Output of a DFT surrogate for known or invented materials

RbZrGa5O10 in C2 by ML-DFT (r2SCAN) → mean electron effective mass 0.40 m_e
Sr3ZrGe2O9 in P-3m1, no. 164 by ML-DFT (r2SCAN) → hole mass 1.88 m_e
bilayer VIrTe4 by ML-r²SCAN+rVV10 (remark: this method failed a lab check) → work of separation 0.413 J/m²
amorphous aluminum scandium yttrium oxide (Sc/(Al+Sc+Y) = 0.3, Y/(Al+Sc+Y) = 0.27) by ML-DFT (r2SCAN) (remark: a learned potential made the glass) → formation energy -3.44 eV/atom